A fitted model's guesses for possibly hypothetical materials

Q: What does ML-r2SCAN+rVV10 with HSE06 band edges give for a NaInSe2(01-12) (R-3m)/hafnium oxide (001) (P4_2/nmc) heterostructure, coincidence cell 2?
A: The valence offset (film less substrate) is 2.4 eV.

Task: estimate the ML-r2SCAN+rVV10 with HSE06 band edges result for a gallium antimonide (100) (F-43m)/thorium oxysulfide (001) (P4/nmm) heterostructure.
Answer: valence offset (film less substrate) 2.3 eV

Q: What does ML-r2SCAN+rVV10 with HSE06 band edges give for a BaAgSb(0001) (P6_3/mmc)/strontium indate (001) (Pnma) heterostructure?
A: The valence offset (film less substrate) is 3.8 eV.

Task: estimate the ML-r2SCAN+rVV10 with HSE06 band edges result for a tin dioxide (101) (P4_2/mnm)/yttrium dititanate (100) (Fd-3m) heterostructure.
Answer: valence offset (film less substrate) -0.1 eV